Surrogate-model predictions

crystal, method, work of separation [J/m²]
V₆C₅(0001)/LiGa(111) interface, ML-estimated r2SCAN+rVV10, 2.27